Machine-learning estimates, not calculations

Task: estimate the ML-predicted r2SCAN+rVV10 result for Pmc21 InGaN2(010) [wurtzite (10-10)] on Pnma CuSbS2(100).
Answer: work of interfacial separation 1.15 J/m2

Task: estimate the ML-predicted r2SCAN+rVV10 result for cubic TiTc (111)/cubic GaP (110) (remark: this method failed a lab check: work of separation).
Answer: work of interfacial separation 3.42 J/m2

Task: estimate the ML-predicted r2SCAN+rVV10 result for tetragonal ZrAl3 (001)/cubic SrF2 (110) (remark: this method failed a lab check: work of separation).
Answer: work of interfacial separation 0.64 J/m2

Task: estimate the ML-predicted r2SCAN+rVV10 result for cubic NbIr3 (110)/cubic LiBr (100) (remark: this method failed a lab check: work of separation).
Answer: work of interfacial separation 1.17 J/m2

Q: What does ML-predicted r2SCAN+rVV10 give for cubic Co2MnGa (110)/cubic MgAl2O4 (110) (remark: this method failed a lab check: work of separation)?
A: The work of interfacial separation is 1.61 J/m2.

Task: estimate the ML-predicted r2SCAN+rVV10 result for orthorhombic WP2 (010)/rhombohedral KBiS2 (11-20) (remark: this method failed a lab check: work of separation).
Answer: work of interfacial separation 0.5 J/m2

Task: estimate the ML-predicted r2SCAN+rVV10 result for orthorhombic Nb2C (201)/cubic MgO (100) (remark: this method failed a lab check: work of separation).
Answer: work of interfacial separation 1.68 J/m2

Task: estimate the ML-predicted r2SCAN+rVV10 result for Pnma IrGe(001) on P6/mmm LaCu2(0001).
Answer: work of interfacial separation 2.79 J/m2

Q: What does ML-predicted r2SCAN+rVV10 give for Y (0001)/C54-structured TiSi2 (001) (remark: this method has passed no lab check, and failed one on pairs that react)?
A: The work of separation (WoS) is 2.86 J/m2.

Q: What does ML-predicted r2SCAN+rVV10 give for I-42d AgAlSe2(110) on F-43m AlAs(110)?
A: The work of interfacial separation is 0.7 J/m2.

Task: estimate the ML-predicted r2SCAN+rVV10 result for Fm-3m Cu(100) on P63/mmc Os(10-11).
Answer: work of interfacial separation 4.42 J/m2

Q: What does ML-predicted r2SCAN+rVV10 give for tetragonal Ta2Ni (110)/hexagonal Ru (0001)?
A: The work of interfacial separation is 5.73 J/m2.

Task: estimate the ML-predicted r2SCAN+rVV10 result for Fm-3m CaO(100) on Cmcm DyCl3(021).
Answer: work of interfacial separation 0.41 J/m2

Task: estimate the ML-predicted r2SCAN+rVV10 result for cubic Au (100)/rhombohedral CdCN2 (01-12) (remark: this method failed a lab check: work of separation).
Answer: work of interfacial separation 0.83 J/m2

Q: What does ML-predicted r2SCAN+rVV10 give for C2/c LaNbO4(110) on P-3m1 TiS2(0001)?
A: The work of interfacial separation is 0.48 J/m2.

Task: estimate the ML-predicted r2SCAN+rVV10 result for cubic YAg (100)/tetragonal YB4 (001).
Answer: work of interfacial separation 5.78 J/m2